crystal & space group & case & functional & remark & result \\
\hline
In0.6875Al0.3125As0.8125P0.1875/Zn0.5Cd0.5S on Ge(110) & - & - & ML-HSE06 with spin–orbit coupling & this method failed a lab check & valence band offset of In$_{0.6875}$Al$_{0.3125}$As$_{0.8125}$P$_{0.1875}$ with respect to Zn$_{0.5}$Cd$_{0.5}$S 1.57 eV \\
amorphous Al72P28 oxide & - & - & ML-r2SCAN+rVV10 & a learned potential made the glass & Young modulus 108 GPa \\
Ac$_3$Si$_4$Zn$_2$ & #12 & (31-1) slab & ML-r2SCAN+rVV10 & - & electron work function 3.46 eV \\
I4/mcm Ta$_5$Si$_3$(101)/Fm-3m K$_2$Te(111) interface & - & - & ML-r2SCAN+rVV10 with HSE06 band edges & this method failed a lab check & Schottky barrier Φ$_n$ 0.14 eV \\